Surrogate-model predictions

crystal; space group; system; method; remark; result
3C-SiC; F-43m; Al substituting for Si with substitutional Be on the Si site as its nearest neighbour; ML-predicted HSE06; shallow levels aren't counted; E(-1/-2) − E_VBM 0.92 eV
Al2O3; R-3c; W migration by the interstitial mechanism, corundum, charge +1; ML-estimated r2SCAN; -; long-range migration barrier 2.7 eV
monoclinic HfO2; -; interstitial Li next to interstitial Li; ML-HSE06; -; energy gain upon Li_i(-1) + Li_i(+1) → Li_i–Li_i(0) 0.75 eV